{"formula": "BaCoP2O7", "sg": "P-1", "xc": "ML-r²SCAN+U", "estimated band gap [eV]": 3.86}